According to ML-DFT-HSE06, Zn7V3O12(SeO4)(OH)3 in #186 has a predicted VBM–CBM gap of 4.27 eV. At the ML-DFT-HSE06 level, AuTlSb2O8 in #147 shows a predicted VBM–CBM gap of 2.50 eV. At the ML-DFT-HSE06 level, K2Pt3Ge4 in I4/mmm shows a predicted VBM–CBM gap of 0.00 eV. According to ML-HSEsol, Y3ZrW6O24 in #1 has a predicted VBM–CBM gap of 1.17 eV. At the ML-DFT-HSE06 level, LuCoO2 in #166 shows a predicted VBM–CBM gap of 1.99 eV. At the ML-DFT-HSE06 level, RbNaZrSe3 in #160 shows a predicted VBM–CBM gap of 1.78 eV. According to ML-DFT-HSE06, BiInS2 in #164 has a predicted VBM–CBM gap of 0.00 eV. At the ML-QSGW level, LiYMo6Se8 in #1 shows a predicted VBM–CBM gap of 1.79 eV. At the ML-DFT-HSE06 level, Cs6Tl2YTe4F23 in #12 shows a predicted VBM–CBM gap of 3.26 eV. At the ML-DFT-HSE06 level, Ba8InGa4Te2As9 in #115 shows a predicted VBM–CBM gap of 0.67 eV. At the ML-DFT-HSE06 level, MgInO2 in Cmmm shows a predicted VBM–CBM gap of 1.22 eV. At the ML-DFT-HSE06 level, Mg3Zn11Se14 in #8 shows a predicted VBM–CBM gap of 2.60 eV. According to ML-DFT-HSE06, Al10Te4Se6O5 in #162 has a predicted VBM–CBM gap of 2.19 eV. At the ML-DD-RSH-CAM with spin-orbit coupling level, Ag2GeTe3 in #14 shows a predicted VBM–CBM gap of 0.83 eV. According to ML-DFT-HSE06, Sr3Ni3O in #25 has a predicted VBM–CBM gap of 0.00 eV. At the ML-DFT-HSE06 level, RbRa2Ni2F9 in #58 shows a predicted VBM–CBM gap of 6.25 eV. At the ML-DFT-HSE06 level, Li2Hf2RhPtAlSn in #160 shows a predicted VBM–CBM gap of 1.73 eV. At the ML-DFT-HSE06 level, Y4HfN4 in #160 shows a predicted VBM–CBM gap of 0.00 eV. According to ML-DFT-HSE06, MoSO6 in F-43m has a predicted VBM–CBM gap of 3.10 eV. At the ML-DFT-HSE06 level, SrYAsO in Pmc21 shows a predicted VBM–CBM gap of 1.57 eV. According to ML-DFT-HSE06, Ge6Mo2H9F9 in #9 has a predicted VBM–CBM gap of 3.09 eV. At the ML-DFT-HSE06 level, LiMg2S6 in Cc shows a predicted VBM–CBM gap of 2.67 eV. At the ML-DFT-HSE06 level, AgZn8Sb8P7 in Cm shows a predicted VBM–CBM gap of 0.10 eV. According to ML-DFT-HSE06, DyBO3 in #2 (remark: 4f levels left out) has a predicted VBM–CBM gap of 7.00 eV.